This document contains no calculations or measurements, only machine-learned estimates of what each named method would give. Some random noise has been added.

Checked the ML-estimated HSE06 binding energy (energy released when two neutral defects form a neutral pair) for an interstitial Li atom as a nearest neighbour of Ru occupying one Ge site in SiGe, ordered as zinc blende (the real alloy is random) and got 1.7 eV.
The table lists the ML-estimated HSE06 binding energy (separated minus paired, all defects neutral) for the Mn_i defect in the first coordination shell of P on the Ge sublattice in Ge (Fd-3m) as 1.00 eV.
The ML-estimated HSE06 value of the pair binding strength (energy by which the neutral pair lies below its separate neutral constituents) for a single Sn atom replacing Si next to an interstitial Al atom in silicon is about 0.3 eV.
Note that the ML-estimated HSE06 pair binding strength (energy by which the neutral pair lies below its separate neutral constituents) for P occupying one Si site next to the Sc_i defect in SiGe, ordered as zinc blende (the real alloy is random) is 0.5 eV.
The predicted neutral binding energy (referenced to the two isolated neutral defects, positive if pairing is favoured) for germanium with an extra Ru atom between lattice sites sitting right next to C occupying one Ge site, using ML-estimated HSE06, is 1.0 eV.
For the pair dissociation energy (energy needed to split the neutral pair into isolated neutral defects) of a defect pair in SiGe, ordered as zinc blende (the real alloy is random) with one Pd atom in an interstitial position next to a single Fe atom replacing Si, ML-estimated HSE06 yields 1.8 eV.
ML-estimated HSE06 complex binding energy (sum of the two neutral formation energies minus that of the neutral pair) for Al occupying one Si site directly beside one N atom in place of a host Ge atom in SiGe, ordered as zinc blende (the real alloy is random): 2.24 eV.
When the Sn-on-Ge substitution and Cr at an interstitial site in adjacent positions in the Ge (Fd-3m) lattice is treated with ML-estimated HSE06, the defect binding energy (pair and separate parts all uncharged, positive means bound) is 0.1 eV.
Q: What is the ML-estimated HSE06 incremental binding energy (separate cluster and interstitial minus the combined complex, all neutral) for the Nb interstitial trapped by the vacancy-dopant cluster SeV in Si (Fd-3m)? A: 2.9 eV.
This section concerns the first-neighbour pair formed by the Zr_i defect and Y occupying one Ge site in SiGe, ordered as zinc blende (the real alloy is random), whose binding energy (energy released when two neutral defects form a neutral pair) in ML-estimated HSE06 is 2.1 eV.
For Ga occupying one Ge site adjacent to the Pt_i defect in SiGe, ordered as zinc blende (the real alloy is random), the pair stabilization energy (energy saved by combining two neutral defects into a neutral complex) expected from ML-estimated HSE06 is 1.14 eV.
This section concerns a vacancy with one N and two B on neighbouring lattice sites in silicon, whose total complex binding energy (summed formation energies of the neutral constituents minus that of the neutral cluster) in ML-estimated HSE06 is 3.4 eV.
The table lists the ML-estimated HSE06 pair binding strength (energy by which the neutral pair lies below its separate neutral constituents) for the nearest-neighbour configuration of substitutional Au on the Ge site and an interstitial O atom in SiGe, ordered as zinc blende (the real alloy is random) as 0.7 eV.
Question: For the complex formed when one Li atom in an interstitial position joins a vacancy with three Se on neighbouring lattice sites in silicon, what is the sequential binding energy (energy with which the preformed neutral cluster holds one further neutral interstitial) in ML-estimated HSE06? Answer: about 1.9 eV.
